| Compound | Symmetry | Theory | Remark | Result |
|---|---|---|---|---|
| Be2SnGeP4 | I-4 | ML-r2SCAN, quasi-harmonic to first order | - | r2SCAN-calculated average linear thermal expansivity at T = 300 K 5 ppm/°C |
| amorphous C₃₉H₃₃B₂₈ (mass density 2.007 g cm⁻³) | - | ML-r2SCAN+rVV10 | a learned potential made the glass | formation energy per atom (E_form) 0.2 eV/atom |
| a-Ti0.48La0.37Zr0.15O1.815 | - | ML-r2SCAN+rVV10 | a learned potential made the glass | formation energy per atom (E_form) -3.6 eV/atom |
| Bi(0001) deposited on BP(110) | - | ML-r2SCAN+rVV10 | this method failed a lab check | work of separation 0.6 J/m^2 |